According to ML-r2SCAN meta-GGA, crystalline Sc3TlN4 on amorphous ZrO2 with 2 O/nm² between them (remark: a learned potential made the glass; this method failed a lab check) has an effective workfunction Φ_eff of 4.00 eV. At the ML-HSE06 + spin-orbit coupling level, In0.8125Ga0.1875As0.4375P0.5625/Al0.875Ga0.125Sb on InP(110) (remark: this method failed a lab check) shows a barrier height for electrons going from In₀.₈₁₂₅Ga₀.₁₈₇₅As₀.₄₃₇₅P₀.₅₆₂₅ to Al₀.₈₇₅Ga₀.₁₂₅Sb of 0.60 eV. At the ML-r2SCAN+rVV10 level, Fm-3m CaS(100) on R-3m RbTmS2(0001) (remark: this method failed a lab check) shows a work of separation per unit area of 0.13 J m⁻². According to ML-r2SCAN and r2SCAN+rVV10, trigonal Mo₃Se₄S₂ [P3m1] has an optical dielectric constant of 12.2.